Estimated by a model fitted to DFT

4H-SiC (space group P63mc), F substituting for C immediately neighbouring As substituting for C by ML-HSE06 -> binding energy (positive if they attract) (Fermi level at the valence band's top) -1.06 eV
silicon, complex of palladium at a silicon site and platinum at a silicon site by ML-HSE06 -> binding energy for Pd_Si(0) + Pt_Si(0) → Pd_Si–Pt_Si(0) 1.22 eV